Properties predicted by machine learning for real and hypothetical materials:

Calculations on MgV7Pt9W3 (I212121) with ML-DFT (r2SCAN) yield an ε2^inter(0.75 eV) of 60.
With ML-DFT (r2SCAN), we obtain for URu4B (I-42m, no. 121) an ε2^inter(0.75 eV) of 76.
Calculations on ScCuSn2 (P4/mmm) with ML-DFT (r2SCAN) yield an ε2^inter(0.75 eV) of 45.1.
Calculations on Li3Fe5Si3B20 (Cmmm, no. 65) with ML-DFT (r2SCAN) yield an ε2^inter(0.75 eV) of 16.7.